Estimates for ideal, clean interfaces

1. Fm-3m Cu(100) on Pna21 BiInO3(110): estimated r2SCAN+rVV10 (remark: this method failed a lab check: work of separation) interfacial work of separation 0.9 J/m^2
2. ZnAl2S4(100) (Fd-3m)/HfZrO4(001) (P21) [ferroelectric hafnia (100)] interface: estimated r2SCAN+rVV10 interfacial work of separation 0.95 J/m^2
3. Pb(001)/Fe2P-structured Pd2Si(11−21) interface: estimated r2SCAN+rVV10 (remark: this method has passed no lab check, and failed one on pairs that react) interfacial work of separation 1.49 J/m^2
4. Tm(0001) (P63/mmc)/ZrSi2(010) (Cmcm) interface: estimated r2SCAN+rVV10 interfacial work of separation 3.74 J/m^2